# Approximate values from a learned model for materials that may not exist (not simulated directly)

ML-r²SCAN predicts that RuCu₂Zn₃Mn₂O₁₁ (space group Im-3, No. 204) has a formation energy of -1.42 eV/atom.